Estimated by a model fitted to DFT

With ML-estimated HSE06 hybrid DFT, we obtain for Ta on Ga's site next to a vacancy of Zn in InGaZnO4 (P2/m) (an ordered alloy) (remark: shallow levels aren't counted) a transition level below conduction band (+1/0) of 2.38 eV.